tetragonal Bi15V16SbO64(001) surface [I-4m2, no. 119], from the bulk band edges / ML-HSE06 hybrid DFT / ionization potential (IP) 7.55 eV
orthorhombic Ba2CaBi2 [Pnma, no. 62], C_Bi / ML-HSE06 hybrid DFT (remark: further charges may be stable) / (0/-1) defect level above the top of the valence band 0.58 eV
monoclinic TlMnICl2 [C2/c, no. 15] / ML-r2SCAN+U+rVV10 / predicted bandgap 3.53 eV
orthorhombic lanthanum indium oxide [Pnma, no. 62], F_O, under the most favorable growth conditions for the defect / ML-r2SCAN with HSE06 band edges (remark: further charges may be stable) / formation energy with the Fermi level at midgap 0.01 eV
NaCrTe2 [P63/mmc], (10-11) surface, from the bulk band edges / ML-HSE06 hybrid DFT / ionization potential (IP) 4.51 eV
Mg4La6CuAs6 [Im-3m] / ML-r2SCAN meta-GGA / incompressibility 64 GPa
cubic SnSb12O20 [I23, no. 197] / ML-HSE06 with spin-orbit coupling where it matters, over all directions / electron band mass 0.98 m_0
RuSb/Si(111) metal-semiconductor junction / ML-r2SCAN meta-GGA / specific interface energy γi -0.17 J/m²
trigonal ordered Mg0.2Zn0.8O [P3m1, no. 156], Cl_O, under the most favorable growth conditions for the defect / ML-r2SCAN with HSE06 band edges (remark: further charges may be stable) / formation energy with the Fermi level at midgap -0.25 eV
monoclinic H14C15SN4O3F2 [P2_1/m, no. 11] / ML-r2SCAN+rVV10 / incompressibility 14.0 GPa
crystalline In3Ru gate electrode on a-HfO2, interfacial oxygen 7 nm⁻² / ML-r2SCAN meta-GGA (remark: a learned potential made the glass) / work of separation with slabs frozen at the interface geometry 2.49 J/m²
monoclinic Rb14V2Mo7S2O39 [P2_1/m, no. 11] / ML-r2SCAN+rVV10 / shear modulus G 13.5 GPa